Estimated by a model fitted to DFT

Compound; Space group; System; Method; Result
polar orthorhombic HfO2; -; nearest-neighbour pair of substitutional Te on the O site and the N_O substitutional defect; ML-predicted HSE06; energy lowering upon pairing, N_O(+3) + Te_O(+2) → N_O–Te_O(+5) 1.1 eV
3C-SiC; -; Al_C-Mo_Si pair; ML-predicted HSE06; binding energy (attraction positive) for Al_C(+1) + Mo_Si(+1) → Al_C–Mo_Si(+2) 1.18 eV
θ-Al2O3; -; Na on Al's site next to Sr on Al's site; ML-estimated HSE06; binding energy (positive if they attract) (Na_Al(-2) + Sr_Al(-1) → Na_Al–Sr_Al(-3)) -0.63 eV
zinc-blende Si₀.₅Ge₀.₅; -; substitutional vanadium on the Si site neighboring substitutional Sb on the Si site, compositionally ordered alloy; ML-HSE06; binding energy of the complex (Sb(Si)[1+] + vanadium(Si)[1-] ⇌ (Sb(Si)–vanadium(Si))[0], energy cost of separating the pair) 0.37 eV
β-Ga2O3; -; scandium at a gallium site beside molybdenum substituting for gallium; ML-HSE06; binding energy with the Fermi level at mid-gap 0.04 eV
wurtzite GaN; P63mc; Ti in place of one Ga atom paired with interstitial F; estimated HSE06; binding energy with pair and constituents neutral 3.15 eV
diamond cubic Si; Fd-3m; S at a site normally held by Si and Pd at a site normally held by Si side by side; ML-estimated HSE06; binding energy associated with Pd_Si(-1) + S_Si(+1) → Pd_Si–S_Si(0) 1.72 eV
β-Si3N4; -; nearest-neighbor pair of a Nb atom occupying a Si site and As on the N site; surrogate HSE06; binding energy, neutral complex from neutral partners 0.62 eV